Within ML-DFT (r2SCAN), tetragonal LaPtAuGa₂ (space group #129) is found to have a reflectivity at 450 nm of 46.9 %.
Within ML-r2SCAN+rVV10, triclinic C₁₈H₃₀Ag₆N₄O₁₈Mo₂ (space group #2) is found to have a K/μ of 2.74.
Within ML-DFT (r2SCAN), Zn3Sn2Rh3 (space group R-3) is found to have a reflectivity at 633 nm of 51.3 %.
Within ML-r2SCAN + SOC, monoclinic boron trisulfide (space group #9) is found to have a spin splitting ΔEVB of 0.12 meV.
Within ML-DFT (r2SCAN), ZrPd4Zn2Ga (space group P4/mmm) is found to have an ε′(633 nm) of 4.0.
Within ML-hybrid DFT (HSE06), SrBe2N2 (space group P63) is found to have a refractive index (RI) of 2.12.
Within ML-DFT (r2SCAN), monoclinic discandium trisulfide (space group #12) is found to have an electron density-of-states effective mass of 0.99 m_0.
O vacancy in Ba9Ce2Zn4O14 (space group C2/m) (in the growth that favours it most) was studied in ML-r2SCAN with HSE06 band edges (remark: further charges may be stable), where its defect formation energy at the valence band maximum (q = +2) equals -0.18 eV.
Within ML-r2SCAN+rVV10, the orthorhombic Sc₂Se₃(001)/hexagonal ZnO(11-20) interface is found to have a shortest distance across the interface of 2.01 Å.
rhombohedral Be₃ZnIn₄Ni₂ (space group #160) was studied in ML-DFT (r2SCAN), where its resistivity × MFP along the best axis equals 10.6 ×10⁻¹⁶ Ω m².
Within ML-DFT (r2SCAN), tetragonal Ti₃Ir₄Au (space group #123) is found to have an imaginary relative permittivity (2nk) at 633 nm of 31.6.
Within ML-hybrid DFT (HSE06), NaBaPaO4 (space group I4mm) is found to have a predicted SOC-corrected minimum direct gap of 4.90 eV.